Estimates for ideal, clean interfaces

ML-estimated r2SCAN+rVV10 gives P63/mmc Zr(0001) on P42/mnm MoO2(100) a work of separation of 3.97 J/m².